We used a machine-learned model to estimate what the named method would give for every value below; these are not calculations or measurements. Some random noise has been added.

The table lists the estimated HSE06 hybrid DFT binding energy (positive if they attract) (between neutral defects) for a Zn interstitial adjacent to substitutional Co on the Ca site in fluorite calcium difluoride as 3.0 eV.
Within estimated HSE06 hybrid DFT, the binding energy (positive if they attract) (between neutral defects) for Sb on O's site next to interstitial Zn in cubic Y2O3 (Ia-3) comes to 4.0 eV.
For the Ta_Ga-C_Ga complex in wurtzite gallium mononitride, we find the estimated HSE06 hybrid DFT binding energy (positive if they attract) (between neutral defects) to be 1.6 eV.
When C on O's site next to interstitial Ni in α-Al2O3 (R-3c) is treated with estimated HSE06 hybrid DFT, the E$_b$ (neutral defects, positive = bound) is 6.1 eV.
When a pair made of a substitutional gold impurity at the tungsten site and a substitutional rhenium impurity at the tungsten site (Au_W–Re_W) in 2H-tungsten disulfide (P63/mmc, #194) is treated with estimated HSE06 hybrid DFT, the E_b (isolated defects minus complex) for neutral defects is 0.9 eV.
Based on estimated HSE06 hybrid DFT, the binding energy (positive if they attract) (between neutral defects) for the As–Mo complex (As$_{\mathrm{Hf}}$–Mo$_{\mathrm{i}}$) in monoclinic hafnium(IV) oxide is estimated at about 2.9 eV.
Estimated HSE06 hybrid DFT | Sb on O's site next to interstitial O in anatase TiO2 (I41/amd) | binding energy of the complex (neutral defects, positive if bound) | about 2.8 eV
With exchange and correlation described by estimated HSE06 hybrid DFT, the E_b for neutral defects (energy released on pairing) for the Cr(i)-F(O) associate in o-hafnia (No. 29) is 0.3 eV.
Evaluating the complex binding energy (energy released on pairing) for neutral pair from neutral constituents for a nearest-neighbor Mg(Zn)–Mn(i) pair in cubic TeZn with estimated HSE06 hybrid DFT gives 0.8 eV.
